About these data: all values are estimated by a machine-learned model of the named method and are neither calculated nor measured. Some random noise has been added.

Next is the K(110)/rock salt-type TaN(110) interface after the addition of a sheet density of 5.7e14 S atoms per cm² (remark: not checked against measurements), where estimated r2SCAN puts the work of separation after relaxation at about 1.3 J m⁻².
The segregation energy (final minus initial energy as the dopant leaves the semiconductor interior for the best interface site) for interstitial Pd at the interface between ScPd and Ge(100) (remark: an idealized interface), according to estimated r2SCAN, is -2.3 eV.
Evaluating the separation energy per unit area (after relaxation, impurity kept on the side that minimizes the energy) for the TiN(001)/tetragonal zirconia-type HfO2(101) interface after the addition of an amount of H equivalent to 0.20 ML (remark: not checked against measurements) with estimated r2SCAN gives 1.1 J m⁻².
[estimated r2SCAN] The interface segregation energy (lowest-energy interface site minus semiconductor bulk site) for interstitial Au at the interface that Si(110) forms with VSi2 (remark: an idealized interface) is -2.6 eV.
The predicted E_b (neutral pair from neutral constituents, isolated defects minus complex) for an interstitial chlorine atom next to an iron substitutional in silicon, using estimated HSE06, is 1.7 eV.
For the energy of segregation (dopant at the optimal interface site minus dopant in the semiconductor) of the La/Ge(100) heterointerface hosting substitutional In (remark: an idealized interface), estimated r2SCAN yields about -1.08 eV.
If estimated r2SCAN+rVV10 is used for Sn(100)/Ti-terminated Ti5Si3(0001) with F at a dose of 2.8e14 cm^-2 between film and substrate (remark: this method has passed no lab check, and failed one on pairs that react), the resulting separation energy per unit area (after relaxation, impurity kept on the side that minimizes the energy) is 1.6 J m⁻².
The estimated HSE06 prediction for the pair binding energy (isolated defects minus complex) for neutral defects of the (H_i–Li_Mg) defect complex in MgO is about 5.7 eV.
The estimated HSE06 data give the association energy (neutral pair from neutral constituents, > 0 is attractive) for N on Ge's site next to interstitial Au in diamond-cubic Ge (Fd-3m) as 1.7 eV.
Based on estimated r2SCAN, the relaxed work of separation for the interface between Zn(0001) and HfSi(111) containing 3.1 S atoms per square nanometre (remark: not checked against measurements) is estimated at 0.79 J m⁻².
